MoMn2PtNi in P4/mmm | ML-r2SCAN | highest plasma frequency ω_p in any direction: 4.58 eV
Lu2NiSn6 in I-4m2 | ML-r2SCAN | highest plasma frequency ω_p in any direction: 5.01 eV
CrVSe4 in P2/m | ML-r²SCAN+rVV10 | highest plasma frequency ω_p in any direction: 3.07 eV
YNb2V3Si2Ge in Amm2 | ML-r2SCAN | highest plasma frequency ω_p in any direction: 2.16 eV
Ag3Bi3MnSe8 in R-3m | ML-r²SCAN+rVV10 | highest plasma frequency ω_p in any direction: 2.25 eV
Cu12GaAl3 in P4/mmm | ML-r2SCAN | highest plasma frequency ω_p in any direction: 8.40 eV
Sc3RhPtSn3Ge in P-6 | ML-r2SCAN | highest plasma frequency ω_p in any direction: 3.37 eV
Al4Bi2AsSe in P2/m | ML-r²SCAN+rVV10 | highest plasma frequency ω_p in any direction: 4.60 eV
Hf2Au3Cu3 in R32 | ML-r2SCAN | highest plasma frequency ω_p in any direction: 3.98 eV
SrCoZnTe2 in I4/mmm | ML-r2SCAN | highest plasma frequency ω_p in any direction: 1.84 eV
Pr7Si26Ni26 in Cmcm | ML-r2SCAN | highest plasma frequency ω_p in any direction: 3.25 eV
Sc2RuCu3Si4 in P1 | ML-r2SCAN | highest plasma frequency ω_p in any direction: 3.71 eV
Sr14Hg14Ru3Au5Se7 in C2/m | ML-r2SCAN | highest plasma frequency ω_p in any direction: 2.75 eV
Ti2ZnPt9 in R3m | ML-r2SCAN | highest plasma frequency ω_p in any direction: 3.45 eV
SInSb in Cmcm | ML-r²SCAN+rVV10 | highest plasma frequency ω_p in any direction: 5.13 eV
Sc2Mo5Ir in Pbam | ML-r2SCAN | highest plasma frequency ω_p in any direction: 4.90 eV